Surrogate-model predictions for real and hypothetical materials (not simulated directly):

Q: What does ML-r2SCAN meta-GGA give for a (310) slab of monoclinic palladium sulfide (Pd2S) (space group No. 15)?
A: The workfunction is 5.29 eV.

Q: What does ML-r2SCAN meta-GGA give for a (101) slab of orthorhombic lanthanum aluminum silicide (La2Al3Si4) (space group No. 64)?
A: The workfunction is 3.78 eV.

Task: estimate the ML-r2SCAN meta-GGA result for a (001) slab of orthorhombic AlZn3Fe3Pd24Se (space group No. 65).
Answer: workfunction 4.86 eV

Q: What does ML-r2SCAN meta-GGA give for the (001) surface of HfNb2Cu (space group P4/nmm)?
A: The workfunction is 4.45 eV.

Q: What does ML-r2SCAN meta-GGA give for a (001) slab of monoclinic Mn3Al8ZnGa3Fe16Cu (space group No. 12)?
A: The workfunction is 4.37 eV.

Task: estimate the ML-r2SCAN meta-GGA result for the (10-11) surface of Rh7Pt2 (space group P-31m).
Answer: workfunction 4.86 eV

Q: What does ML-DFT (PBEsol) give for a (001) slab of tetragonal titanium niobium boride (Ti2NbB4) (space group No. 116)?
A: The workfunction is 3.93 eV.

Q: What does ML-r2SCAN meta-GGA give for a (221) slab of monoclinic intermetallic Zn5Pd3 (space group No. 15)?
A: The workfunction is 4.62 eV.